{"formula": "Hf₂IrZn₃", "sg": "Pmm2", "xc": "ML-r2SCAN", "Poisson ratio": 0.305}
{"formula": "TlAgUTe₃", "sg": "P2/m", "xc": "ML-r²SCAN+rVV10", "net moment [μB/atom]": 0.001}